At the ML-r2SCAN+U level, Fe3MgO5F in P21 shows a formation energy of -2.11 eV atom⁻¹.

According to ML-r2SCAN, CoCeC2 in Cc has a formation energy of -0.32 eV atom⁻¹.

At the ML-r2SCAN+rVV10 level, Ra3SrAg2SnS7 in I222 shows a formation energy of -1.54 eV atom⁻¹.

According to ML-r2SCAN, Mg2IrZn9 in P-1 has a formation energy of -0.15 eV atom⁻¹.